# A fitted model's guesses (not first-principles results)

According to ML-r2SCAN+rVV10 with HSE06 band edges, a Ni interstitial in molybdenum sulfide selenide (MoSeS) (space group R3m) (remark: further charges may be stable) has a transition level ε(+/0) measured from the VBM of 0.47 eV.

According to ML-DFT-r2SCAN, RbNaHgSnTe4 (space group C2) has an ε∞ (r2SCAN) of 7.04.

According to ML-DFT-r2SCAN, the N impurity in Ni at T = 550 K has a Gibbs free energy of grain boundary segregation of -0.87 eV.

According to ML-r2SCAN with hybrid band edges, the amorphous Ga0.6Al0.4O1.8/4H-SiC heterojunction (remark: a learned potential made the glass; this method failed a lab check) has a conduction band offset (Ga0.6Al0.4O1.8 minus 4H-SiC) of -0.35 eV.

At the ML-DFT-HSE06 level, Lu2P3O12 (space group P1) shows a conduction-band effective mass of 11.9 m0.

According to ML-DFT-r2SCAN, dilute-limit Ru incorporation in α-tantalum has a dissolution energy from the elemental solute of -1.34 eV.

According to ML-DFT-r2SCAN, RuSr3Sb3 (space group P-6m2) has an estimated band gap of 0.00 eV.

According to ML-DFT-r2SCAN, LuBiO4 (space group C2/c) has an incompressibility of 147 GPa.

At the ML-r2SCAN+rVV10 level, the Au(111)–ZrS2 monolayer interface shows an energy per unit area to separate the interface into unrelaxed slabs of 0.62 J/m^2.

At the ML-r2SCAN with HSE06 band edges level, N on O's site in AgInO2 (space group R-3m) (remark: further charges may be stable) shows a transition level ε(0/-) measured from the VBM of 0.90 eV.

According to ML-DFT-r2SCAN, Ag7ScTe2H3I4 (space group P2_1/c) has a shear modulus of 7.4 GPa.

At the ML-r2SCAN+rVV10 with HSE06 band edges level, the cubic TaN(100)/hexagonal CdS(0001)B interface, coincidence cell 4 (remark: this method failed a lab check) shows a Schottky barrier to the conduction band of -0.03 eV.

At the ML-r2SCAN+rVV10 level, Ta3Bi2Cs3O12 (space group P2_1/m) shows a hole effective mass of 5.4 m0.

According to ML-r2SCAN+rVV10 and HSE06, MnK2Se2S6 (space group P2_1/c) has an ε(0) of 8.3.

At the ML-r2SCAN+rVV10 level, TlYTe (space group I-42m) shows an incompressibility of 50.1 GPa.

According to ML-r2SCAN+rVV10, Ca6Ni2Zn3As6 (space group P-62m) has a shear modulus of 42.4 GPa.